Surrogate-model predictions

Compound, Theory, Remark, Result
baddeleyite-type HfO2(001)/Pt3Sn(111) interface, surrogate r²SCAN+rVV10, this method failed a lab check: a work of adhesion's change between two substrates, reversible work per unit area to separate the interface into two free surfaces 1.11 J/m²
L12 ScRh3(100) on top of cubic NiAl(110), surrogate r²SCAN+rVV10, -, work per unit area to separate the interface into two free surfaces 4.36 J/m²
cubic Mo3Ge(110) on top of cubic RuAl(110), surrogate r²SCAN+rVV10, -, work per unit area to separate the interface into two free surfaces 4.76 J/m²
hexagonal MgTe(10-10) on top of rhombohedral KErTe2(0001), surrogate r²SCAN+rVV10, -, work per unit area to separate the interface into two free surfaces 0.41 J/m²
X1-La2SiO5(100) on top of cubic BN(110), surrogate r²SCAN+rVV10, -, work per unit area to separate the interface into two free surfaces 1.18 J/m²
Nb2O5(111)/Ir(111) interface, surrogate r²SCAN+rVV10, this method failed a lab check: a work of adhesion's change between two substrates, reversible work per unit area to separate the interface into two free surfaces 1.36 J/m²
γ′-Cu3Al(001) on top of λ-LaBO3(101), surrogate r²SCAN+rVV10, this method failed a lab check: work of separation, work per unit area to separate the interface into two free surfaces 0.76 J/m²
cubic YPd3(100) on top of hexagonal MoSe2(0001), surrogate r²SCAN+rVV10, this method failed a lab check: work of separation, work per unit area to separate the interface into two free surfaces 1.19 J/m²
cubic LaPt2(110) on top of perovskite KMgH3(110), surrogate r²SCAN+rVV10, this method failed a lab check: work of separation, work per unit area to separate the interface into two free surfaces 1.63 J/m²
tetragonal PtS(110) on top of 4H SiC(10-10), surrogate r²SCAN+rVV10, -, work per unit area to separate the interface into two free surfaces 2.63 J/m²
Pm-3m SrMg(110) on Fd-3m Ge(110), surrogate r²SCAN+rVV10, this method failed a lab check: work of separation, work per unit area to separate the interface into two free surfaces 2.29 J/m²
cubic HfPdSn(100) on top of TiO2(100) [P42/mnm], surrogate r²SCAN+rVV10, -, work per unit area to separate the interface into two free surfaces 1.51 J/m²